strontium metaniobate (SrNb<sub>2</sub>O<sub>6</sub>) (C2/m, #12) by ML-DFT-r2SCAN -> shear modulus 47 GPa
CaY2Ni4Zn2 (C2/m) by ML-DFT-r2SCAN -> shear modulus 34 GPa